Estimates, from a fitted model

Table. ML-estimated heat of formation [eV per atom].
Li3AlCl6: -2.0
Cs4HfO4: -2.3
Tb3MnI3O5: -2.8
Al(IO3)3: -0.9
Co2NCl: -0.34
ScSi2O4: -3.1
Gd5As3: -1.3
Au12Nb: -0.01
CaRu: 0.02
Y3Tl2S3Cl5: -2.1
AgCrO2(AsO4): -1.3
Zr0.93Ti0.07O2: -3.7
AuF: -0.55
MoS0.9212Te0.0588: -0.68
PbBr4: -0.56
Y2Te3: -1.6
Zr5In3: -0.42
WGe3: 0.00
SePd3: -0.19
MgGd2H8 (P-3m1, #164): -0.53
NI3 (P6_3, #173): 0.34
Cl3BaCs: -2.7
SiAg: 0.09
Sc4H2O5 (P2_1, #4): -3.1
Cs2Sb2PtI2F26: -2.0
Cd3N2: 0.25
AgSnSN (C2/c, #15): -0.06
SrCl13: -0.69
Na2PtF6: -2.3
CClOF: -1.0
Eu2Pd: -0.58
Ta3Al: -0.16